Estimates, from a fitted model

The ML-estimated high-frequency dielectric constant of S2TbTl is usually quoted as 6.6.
Sr3Ti1.98N0.02O7    ML-estimated optical dielectric constant    4.6